Within ML-r²SCAN+rVV10, Rb2HgB9Se9 (P-1) (remark: without LO-TO splitting) is found to have a highest zone-center phonon frequency of 1003 cm⁻¹.